crystal & space group & case & method & γ$_{surf}$ [J m⁻²] \\
\hline
RuCaAsP & Pmc2$_{1}$, no. 26 & (120) facet & ML-DFT (PBEsol) & 1.13 \\
GaSiCN & Pmc2$_{1}$, no. 26 & (001) facet & ML-r2SCAN+rVV10 & 2.62 \\
CaBa$_{3}$Ti$_{2}$Sn$_{2}$O$_{12}$ & P1, no. 1 & (1-10) facet & ML-DFT (r2SCAN) & 1.20 \\
Nb5W2 & R-3m & (01-18) surface & ML-DFT (r2SCAN) & 2.69 \\